Machine-learning estimates, not calculations

{"compound": "palmierite-type Sr3V2O8(0001) with a monoclinic ZnV2O6(001) overlayer", "method": "ML-r2SCAN+rVV10", "ideal work of separation (W_sep) [J/m2]": 0.76}
{"compound": "cubic Si(100) with an orthorhombic Zr3AlN(021) overlayer", "method": "ML-r2SCAN+rVV10", "remark": "this method failed a lab check: work of separation", "ideal work of separation (W_sep) [J/m2]": 3.12}
{"compound": "I41/amd TiO2(112) on I4/mmm Na2HgO2(001)", "method": "ML-r2SCAN+rVV10", "ideal work of separation (W_sep) [J/m2]": 0.35}
{"compound": "tetragonal Y2BiO2(001) with a B2 YbIn(110) overlayer", "method": "ML-r2SCAN+rVV10", "ideal work of separation (W_sep) [J/m2]": 2.03}
{"compound": "R-3m Ba3V2O8(01-15) on I41/amd ScVO4(101)", "method": "ML-r2SCAN+rVV10", "ideal work of separation (W_sep) [J/m2]": 1.28}
{"compound": "D03-ordered Fe3Al(100) with an orthorhombic HfSi2(010) overlayer", "method": "ML-r2SCAN+rVV10", "ideal work of separation (W_sep) [J/m2]": 4.6}
{"compound": "cubic Ir(100) with a FeSi-type PdGa(100) overlayer", "method": "ML-r2SCAN+rVV10", "ideal work of separation (W_sep) [J/m2]": 3.91}
{"compound": "Pm-3m LaPb3(100) on Pnma SrY2O4(001)", "method": "ML-r2SCAN+rVV10", "remark": "this method failed a lab check: work of separation", "ideal work of separation (W_sep) [J/m2]": 1.1}
{"compound": "SnSe(100) [Pnma] with a cubic ScPtSb(110) overlayer", "method": "ML-r2SCAN+rVV10", "ideal work of separation (W_sep) [J/m2]": 0.97}
{"compound": "I4/mmm Y2BiO2(001) on Pnma GdScO3(001)", "method": "ML-r2SCAN+rVV10", "remark": "this method failed a lab check: work of separation", "ideal work of separation (W_sep) [J/m2]": 1.64}
{"compound": "monoclinic HfTe3(001) with a tetragonal Mo2N(001) overlayer", "method": "ML-r2SCAN+rVV10", "ideal work of separation (W_sep) [J/m2]": 1.56}
{"compound": "body-centered cubic Ra(100) with a hexagonal Ru(0001) overlayer", "method": "ML-r2SCAN+rVV10", "ideal work of separation (W_sep) [J/m2]": 1.72}
{"compound": "face-centered cubic Au(100) with a hexagonal PtSn(10-11) overlayer", "method": "ML-r2SCAN+rVV10", "ideal work of separation (W_sep) [J/m2]": 2.33}
{"compound": "Pnnm PtGe2(010) on P63/mmc Lu(0001)", "method": "ML-r2SCAN+rVV10", "ideal work of separation (W_sep) [J/m2]": 3.19}
{"compound": "body-centered cubic Mo(100) with a rutile-type RuO2(100) overlayer", "method": "ML-r2SCAN+rVV10", "ideal work of separation (W_sep) [J/m2]": 4.19}
{"compound": "half-Heusler HoNiSb(110) with a half-Heusler YPtSb(100) overlayer", "method": "ML-r2SCAN+rVV10", "ideal work of separation (W_sep) [J/m2]": 1.84}